A fitted model's guesses (not calculations).

ML-r2SCAN+rVV10 with HSE06 band edges gives an O-on-Te substitution (O$_{\mathrm{Te}}$) in cadmium beryllium telluride (Cd$_3$BeTe$_4$) in I$\bar{4}$2m (defect formation energy minimized over growth conditions) (remark: further charges may be stable) a formation energy (charge +1, Fermi level at VBM) of 3.4 eV.

ML-r2SCAN with HSE06 band edges gives antisite zinc on the lithium sublattice in tetragonal Li₂ZnGeS₄ in I-42m (in the growth regime where the defect forms most readily) (remark: further charges may be stable) a formation energy (charge +1, Fermi level at VBM) of -1.6 eV.

ML-r2SCAN+rVV10 with HSE06 band edges gives As vacancy in Si2Sn4As3P3 in Pmn21 (in the growth that favours it most) (remark: further charges may be stable) a formation energy (charge +1, Fermi level at VBM) of 1.5 eV.

ML-r2SCAN+rVV10 with HSE06 band edges gives an In-on-Cd substitution (In$_{\mathrm{Cd}}$) in cadmium telluride (CdTe) in F$\bar{4}$3m (defect formation energy minimized over growth conditions) (remark: further charges may be stable) a formation energy (charge +1, Fermi level at VBM) of -0.8 eV.

ML-r2SCAN+rVV10 with HSE06 band edges gives F on S's site in WMoS4 in P-6m2 (in the growth that favours it most) (remark: further charges may be stable) a formation energy (charge +1, Fermi level at VBM) of 0.9 eV.

ML-r2SCAN with HSE06 band edges gives the Zr vacancy (V$_{\mathrm{Zr}}$) in yttrium zirconium oxide (Y$_4$ZrO$_8$) in Pnma (defect formation energy minimized over growth conditions) (remark: further charges may be stable) a formation energy (charge +1, Fermi level at VBM) of 5.0 eV.

ML-r2SCAN with HSE06 band edges predicts that the Se vacancy (V$_{\mathrm{Se}}$) in BaMgZn$_2$O$_2$Se$_2$ in P3m1 (defect formation energy minimized over growth conditions) (remark: further charges may be stable) has a formation energy (charge +1, Fermi level at VBM) of 0.1 eV.

ML-r2SCAN with HSE06 band edges predicts that antisite Al on the Sb sublattice (Al$_{\mathrm{Sb}}$) in barium aluminum antimonide (Ba$_3$AlSb$_3$) in Pnma (defect formation energy minimized over growth conditions) (remark: further charges may be stable) has a formation energy (charge +1, Fermi level at VBM) of 1.6 eV.

ML-r2SCAN+rVV10 with HSE06 band edges gives an Al-on-Cd substitution (Al$_{\mathrm{Cd}}$) in Cd$_4$SSe$_3$ in R3m (defect formation energy minimized over growth conditions) (remark: further charges may be stable) a formation energy (charge +1, Fermi level at VBM) of -1.3 eV.

ML-r2SCAN with HSE06 band edges predicts that interstitial As (As$_{\mathrm{i}}$) in lanthanum arsenide (LaAs) in P6$_3$mc (defect formation energy minimized over growth conditions) (remark: further charges may be stable) has a formation energy (charge +1, Fermi level at VBM) of 1.7 eV.

ML-r2SCAN with HSE06 band edges gives antisite Ge on the As sublattice (Ge$_{\mathrm{As}}$) in GaGeAs in Pmn2$_1$ (defect formation energy minimized over growth conditions) (remark: further charges may be stable) a formation energy (charge +1, Fermi level at VBM) of 1.3 eV.

ML-r2SCAN with HSE06 band edges gives Ga on As's site in PtSi3As2 in P1 (in the growth that favours it most) (remark: further charges may be stable) a formation energy (charge +1, Fermi level at VBM) of 1.7 eV.